ML estimates for materials that may not exist.

ML-r2SCAN+rVV10 run on YAlO3(001)/WSe2(0001) junction finished: dipole-induced potential shift at the interface = 0.15 eV
ML-r2SCAN+rVV10 run on Fe3Al2Si4(001)/InSe(0001) [P-6m2] junction finished: dipole-induced potential shift at the interface = -0.78 eV
ML-r2SCAN+rVV10 run on Ta2Se3(10-1)/TiP2S6(100) junction finished: dipole-induced potential shift at the interface = -0.42 eV
ML-r2SCAN+rVV10 run on NaF(100)/hexagonal Si3N4(10-10) junction finished: dipole-induced potential shift at the interface = -3.19 eV
ML-r2SCAN+rVV10 run on Ba5Ta4O15(0001)/Ge2Sb2Te5(0001) junction finished: dipole-induced potential shift at the interface = -0.48 eV
ML-r2SCAN+rVV10 run on Ta3Al2C(100)/Cu3TaSe4(110) junction finished: dipole-induced potential shift at the interface = -0.13 eV
ML-r2SCAN+rVV10 run on W2C(010)/CuRhO2(01-12) junction finished: dipole-induced potential shift at the interface = -0.19 eV
ML-r2SCAN+rVV10 run on RbErO2(10-14)/HfSiO4(101) junction finished: dipole-induced potential shift at the interface = -1.76 eV